ML estimates for known or invented materials (not calculations).

compound, space group, case, functional, result
C₁₄H₁₅IClN₃O₃, P-1, -, ML-r2SCAN+rVV10 shifted to the HSE06 gap, α at 589 nm (direct transitions only) 0.0 per μm
Be5Al6Si5As16, P-4, -, ML-HSE06 hybrid DFT, predicted Eg (direct) 1.69 eV
BeO₆Sb₂, P4₂/mnm, at 300 K, ML-r2SCAN meta-GGA, Γ_4ph as a percentage of Γ_total for heat-carrying phonons 2.81
BeAl2Se4, Fd-3m, -, ML-r2SCAN shifted to the HSE06 gap, α at 589 nm (direct transitions only) 0.0 per μm